* Os4EuB4 [No. 86]: ML-DFT-r2SCAN Drude plasma energy ħΩ_p 1.83 eV